Machine-learning estimates, not calculations

When the Co–In complex (Co_{i}–In_{Mo}) in 2H-MoS2 (#194) is calculated with ML-predicted HSE06 hybrid DFT, the binding energy Eb (In_{Mo}′ + Co_{i}^{•} → (In_{Mo}-Co_{i})^{×}, isolated defects minus complex) is 0.56 eV.

We ran surrogate HSE06 hybrid DFT on the C–N complex (C_{i}–N_{O}) in hexagonal La2O3 (#164) and found that its binding energy Eb (N_{O}′ + C_{i}^{×} → (N_{O}-C_{i})′, isolated defects minus complex) is 1.02 eV.

When O diffusing interstitially in SiC (#216) (3C, -2 charge state) is calculated with surrogate r2SCAN meta-GGA, the migration barrier is 2.89 eV.

When Mo on Hf's site next to interstitial vanadium (V, which isn't a vacancy) in monoclinic HfO2 (P21/c) is calculated with ML-estimated HSE06 hybrid DFT, the binding energy Eb (neutral pair from neutral constituents, isolated defects minus complex) is 0.78 eV.

When the vacancy–O complex (v_{O}–O_{Zr}) in ZrSiO4 (#141) is calculated with ML-HSE06 hybrid DFT (remark: shallow levels aren't counted), the (+/0) CTL above the VBM is 3.04 eV.

When the Sb–Au complex (Sb_{Si}–Au_{Ge}) in zinc-blende Si0.5Ge0.5 (compositionally ordered alloy) is calculated with ML-estimated HSE06 hybrid DFT, the binding energy Eb (Au_{Ge}′ + Sb_{Si}^{•} → (Au_{Ge}-Sb_{Si})^{×}, isolated defects minus complex) is 0.76 eV.

We ran ML-HSE06 hybrid DFT on As on N's site next to S on N's site in wurtzite AlN (P63mc) and found that its binding energy Eb (p-type limit, EF = Ev, isolated defects minus complex) is -0.95 eV.

When the vacancy–Ca complex (v_{P}–Ca_{Ga}) in GaP is calculated with ML-HSE06 hybrid DFT (remark: shallow levels aren't counted), the (−/2−) CTL above the VBM is 1.57 eV.

We ran surrogate HSE06 hybrid DFT on Sb on Si's site next to interstitial Li in diamond cubic Si (Fd-3m) (remark: shallow levels aren't counted) and found that its (2+/0) CTL below the CBM is 0.15 eV.

We ran ML-estimated HSE06 hybrid DFT on the Mn–In complex (Mn_{i}–In_{Cd}) in CdTe (remark: shallow levels aren't counted) and found that its (+/0) CTL above the VBM is 1.46 eV.

When the F–Ag complex (F_{O}–Ag_{Sn}) in α-SnO is calculated with estimated HSE06 hybrid DFT, the binding energy Eb (Ag_{Sn}′ + F_{O}^{•} → (Ag_{Sn}-F_{O})^{×}, isolated defects minus complex) is 0.48 eV.

We ran ML-predicted HSE06 hybrid DFT on the Cu–Mg complex (Cu_{i}–Mg_{Si}) in quartz (SiO2) (#154) (remark: shallow levels aren't counted) and found that its (−/3−) CTL above the VBM is 7.49 eV.

When the Be–Al complex (Be_{i}–Al_{Zn}) in InGaZnO4 (#10) (compositionally ordered alloy) is calculated with ML-HSE06 hybrid DFT, the binding energy Eb (Al_{Zn}^{•} + Be_{i}^{••} → (Al_{Zn}-Be_{i})^{•••}, isolated defects minus complex) is -0.86 eV.

When Co diffusing interstitially in Y2O3 (#206) (bixbyite, +2 charge state) is calculated with ML-estimated HSE06 hybrid DFT, the migration barrier is 1.26 eV.

When the La–B complex (La_{Zr}–B_{Zr}) in monoclinic ZrO2 (#14) is calculated with surrogate HSE06 hybrid DFT, the binding energy Eb (B_{Zr}^{••} + La_{Zr}^{×} → (B_{Zr}-La_{Zr})^{••}, isolated defects minus complex) is 1.54 eV.

When the O–Mg complex (O_{i}–Mg_{Hf}) in ordered Hf0.5Zr0.5O2 (#7) (compositionally ordered alloy) is calculated with surrogate HSE06 hybrid DFT (remark: shallow levels aren't counted), the (0/2−) CTL above the VBM is 1.63 eV.